Learned estimates of DFT results for materials that may not exist (not first-principles results):

Formula & Space group & Functional & Distance to the next conduction band [eV] \\
\hline
Cs$_2$BaLaGaF$_{10}$ & No. 25 & ML-DFT-r2SCAN & 0.1 \\
N$_{17}$H$_{15}$BrO$_2$Cr & No. 6 & ML-r2SCAN+rVV10 & 0.0 \\